{"compound": "amorphous Ge–As–Se (29 at.% Ge, 17 at.% As and 54 at.% Se)", "method": "ML-HSE", "remark": "a learned potential made the glass", "predicted Eg excluding tail states [eV]": 2.02}
{"compound": "monolayer GeSe on Cd(10-10)", "method": "ML-r2SCAN+rVV10 with HSE06 band edges", "remark": "this method failed a lab check", "n-type barrier height [eV]": 0.76}
{"compound": "BaAu2In2(113) slab", "space_group": "Pnma, orthorhombic", "method": "ML-r²SCAN", "work function Φ [eV]": 3.40}
{"compound": "Hf3VZn2(02-21) slab", "space_group": "P-3m1, trigonal", "method": "ML-r²SCAN", "surface energy per unit area [J/m²]": 2.06}
{"compound": "anti-K2NiF4-type Ca4Bi2O (001) grown on rhombohedral RbHoS2 (10-14)", "method": "ML-r2SCAN+rVV10 with HSE06 band edges", "remark": "4f levels left out", "valence-band edge of Ca4Bi2O above that of RbHoS2 [eV]": 2.65}
{"compound": "amorphous Si88Fe12 oxynitride with 85% N", "method": "ML-r2SCAN+rVV10", "remark": "a learned potential made the glass", "density [g/cc]": 3.22}
{"compound": "La2YTa3O12", "space_group": "C2/c, monoclinic", "system": "interstitial O", "method": "ML-HSE", "remark": "further charges may be stable", "(0/1-) charge transition level above the VBM [eV]": 2.42}
{"compound": "Cr", "space_group": "Im-3m, cubic", "system": "Ti as a dilute alloying solute", "method": "ML-r²SCAN", "solution energy referenced to the solute's elemental chemical potential [eV]": 0.39}
{"compound": "GaAlS3", "space_group": "Cc, monoclinic", "method": "ML-HSE", "predicted VBM–CBM gap [eV]": 3.37}
{"compound": "PbSc2Se4", "space_group": "P-42m, tetragonal", "system": "temperature: 300", "method": "ML-r2SCAN+rVV10", "lattice contribution to the thermal conductivity at room temperature (directional average, single isotope per element, r2SCAN + BTE) [W/(m·K)]": 1.04}
{"compound": "In0.625Ga0.375As/In0.5625Al0.4375As0.6875Sb0.3125 on GaAs(001)", "method": "ML-HSE06 with spin–orbit coupling", "remark": "this method failed a lab check", "conduction-band edge of In0.5625Al0.4375As0.6875Sb0.3125 above that of In0.625Ga0.375As [eV]": 0.50}
{"compound": "ScAl2N3", "space_group": "Pn-3, cubic", "system": "N vacancy", "method": "ML-r2SCAN with HSE06 band edges", "remark": "further charges may be stable", "(1+/0) charge transition level above the VBM [eV]": 3.24}
{"compound": "Ti4Ga2CO", "space_group": "P-3m1, trigonal", "method": "ML-r²SCAN", "bulk modulus K [GPa]": 157}
{"compound": "FrGa3", "space_group": "I-4m2, tetragonal", "method": "ML-r²SCAN", "CBM effective mass [m_e]": 0.220}
{"compound": "Ag2SbS3", "space_group": "Immm, orthorhombic", "method": "ML-HSE", "predicted VBM–CBM gap [eV]": 0.00}
{"compound": "P63mc BeO(11-20) on C2/c Y2MoO6(010)", "method": "ML-r2SCAN+rVV10 with HSE06 band edges", "valence-band edge of BeO above that of Y2MoO6 [eV]": -0.51}
{"compound": "tetragonal Ta2Ni (110)/columbite-type CaNb2O6 (010), coincidence cell 2", "method": "ML-r2SCAN+rVV10 with HSE06 band edges", "remark": "this method failed a lab check", "n-type barrier height [eV]": 0.83}
{"compound": "AuVO3", "space_group": "Imma, orthorhombic", "method": "ML-r²SCAN", "CBM effective mass [m_e]": 2.14}
{"compound": "SiSnPdAu", "space_group": "P4/mmm, tetragonal", "method": "ML-r²SCAN", "ΔHf [eV per atom]": -0.11}
{"compound": "amorphous Si0.62La0.2Ti0.18Ox", "method": "ML-HSE", "remark": "a learned potential made the glass", "predicted energy gap including band tails [eV]": 4.83}
{"compound": "Rh3Te2(10-11) slab", "space_group": "R32, rhombohedral", "method": "ML-RPBE", "CO adsorption energy (RPBE) [eV]": -1.49}
{"compound": "NaNi2O4(100) slab", "space_group": "C2/m, monoclinic", "method": "ML-r²SCAN", "surface energy per unit area [J/m²]": 0.54}
{"compound": "a-HfO2/Co3Nb interface, interfacial oxygen 4.5 nm⁻²", "method": "ML-r²SCAN", "remark": "a learned potential made the glass; this method failed a lab check", "effective work function [eV]": 4.48}
{"compound": "Ta (110) on BN (0001) (layered boron nitride type)", "method": "ML-r2SCAN+rVV10 with HSE06 band edges", "n-type barrier height [eV]": 3.27}